Within ML-r2SCAN, perovskite SmRhO3(100) surface (from the bulk band edges) (remark: 4f levels left out) is found to have an ionization potential of 4.88 eV.